Surrogate-model predictions

Within ML-estimated r2SCAN+rVV10, fcc platinum(100) with a L21 Co$_{2}$FeAl(111) overlayer is found to have an ideal work of separation of 4.9 J m⁻².
I-42d ZnSnP2(100) on P21/m HfSe3(001) was studied in ML-estimated r2SCAN+rVV10, where its ideal work of separation equals 0.2 J m⁻².
orthorhombic yttrium monosilicide (010) with an orthorhombic LaRh(111) overlayer was studied in ML-estimated r2SCAN+rVV10, where its ideal work of separation equals 1.8 J m⁻².
Within ML-estimated r2SCAN+rVV10, Fm-3m KBr(110) on R-3m KErTe2(10-14) is found to have an ideal work of separation of 0.4 J m⁻².
Within ML-estimated r2SCAN+rVV10, R-3m RbTmS2(10-11) on R-3m RbSmS2(10-11) is found to have an ideal work of separation of 0.6 J m⁻².
the CuAu(101)–W5Si3-structured pentatungsten trisilicide (101) interface was studied in ML-estimated r2SCAN+rVV10 (remark: this method has passed no lab check, and failed one on pairs that react), where its ideal work of separation equals 3.2 J m⁻².
rhombohedral KNdTe$_{2}$(10$\bar{1}$4) with a monoclinic Pt$_{5}$Se$_{4}$(001) overlayer was studied in ML-estimated r2SCAN+rVV10 (remark: this method failed a lab check: work of separation), where its ideal work of separation equals 0.8 J m⁻².
Pa-3 SrN2O6(110) on Cc Cu2GeSe3(010) was studied in ML-estimated r2SCAN+rVV10, where its ideal work of separation equals 0.3 J m⁻².
Pm-3m FeRh(110) on P63/mmc Li3P(0001) was studied in ML-estimated r2SCAN+rVV10 (remark: this method failed a lab check: work of separation), where its ideal work of separation equals 1.2 J m⁻².
Within ML-estimated r2SCAN+rVV10, cubic trimolybdenum silicide (100) with a hexagonal strontium(10$\bar{1}$0) overlayer is found to have an ideal work of separation of 2.2 J m⁻².
Within ML-estimated r2SCAN+rVV10, tetragonal gold(I) iodide (001) with a tetragonal tantalum phosphide (001) overlayer (remark: this method failed a lab check: work of separation) is found to have an ideal work of separation of 1.9 J m⁻².
cubic potassium tantalate (100) with a hcp osmium(0001) overlayer was studied in ML-estimated r2SCAN+rVV10 (remark: this method failed a lab check: work of separation), where its ideal work of separation equals 0.6 J m⁻².
cubic ScAuSn(110) with a tetragonal Ti$_{5}$Si$_{4}$(101) overlayer was studied in ML-estimated r2SCAN+rVV10 (remark: this method failed a lab check: work of separation), where its ideal work of separation equals 2.6 J m⁻².
P21/m TaSe3(001) on P213 PtAl(110) was studied in ML-estimated r2SCAN+rVV10, where its ideal work of separation equals 1.4 J m⁻².
Au(001) on OsB2(210) (ruthenium diboride structure) was studied in ML-estimated r2SCAN+rVV10 (remark: this method has passed no lab check, and failed one on pairs that react), where its ideal work of separation equals 2.5 J m⁻².
Within ML-estimated r2SCAN+rVV10, tetragonal rubidium tetrafluoroaluminate (001) with an orthorhombic antiperovskite Sr$_{3}$SiO(010) overlayer is found to have an ideal work of separation of 0.6 J m⁻².